Estimated by a model fitted to DFT

ZnSe (space group F-43m), interstitial Cr atom [+3], zinc-blende; estimated HSE06; hopping barrier for long-range diffusion 1.19 eV